Estimates from a network trained on simulations for real and hypothetical materials (not simulated directly).

With ML-DFT-r2SCAN, we obtain for Ta<sub>2</sub>Ni<sub>3</sub>Zr (space group P4mm, #99) a bulk over shear modulus of 2.91.
Calculations on Ti<sub>2</sub>YNiIr<sub>2</sub>Zn<sub>2</sub> (space group P-4m2, #115) with ML-DFT-r2SCAN yield a bulk over shear modulus of 3.58.